# Approximate values from a learned model

TaCl₃ (No. 1) (temp. 300 K) was studied in ML-r2SCAN+U+rVV10, where its lattice thermal diffusivity αL equals 2.0 mm²/s.